Estimates, from a fitted model

Columns: ML-estimated static dielectric constant; ML-estimated mean atomic volume [Å³]; ML-estimated Debye temperature [K]
BiHg3AlCl12 9.3 28.6 125
NiSc2S4 15.7 18.89 371
Ca0.37Fe0.63O 16.1 11.81 455
YBa4B3O10 11.7 15.19 348
AlPS0.05O3.95 4.61 13.26 482
Mn2Cs2PBr11 6.3 34.3 120
SnAs4O7 12.3 15.54 265
MnZr5P4O22 11.2 12.93 530
Hf3Au4O12 12.7 12.28 325
Ta3Ba3KO11 46.4 14.95 359
Zn9Si3As6P4 14.0 19.75 345
Gd0.3Ca0.7MnO3 29.2 10.68 598
MoAgKO4 7.7 16.77 218
Sr0.2Ba1.8HoTaPr0.018O6.036 33.2 15.07 416
Zr3Ti2Ba5O15 88 13.91 511
La4LiBrO8 20.3 15.22 361
Y3Dy4Nd6Br3O18 16.2 16.59 347
DyHO2 13.6 11.10 395
NdNaO2 16.1 15.16 401
Eu4OF6 10.0 16.42 292
NbTiSmO6 33.5 12.49 475
K4Pb4Br10O 18.1 32.5 126
IrMgLi2O4 14.4 9.17 476
TmSbO4 13.6 12.36 423
Ba2CdGe2S7 9.4 26.6 234
NiBa2Ge2O7 9.0 16.06 362
Ca2YbRu0.8Re0.2Ce0.018O6.036 20.7 12.54 448
PdCoGd2O6 16.7 11.58 379
Nb3YBa3O12 43.0 14.40 405
Na3CoBr5 5.9 27.8 166
Cr3Be2Y4Na6O20 10.4 12.81 442
Fe6Zn4O13 14.9 10.67 534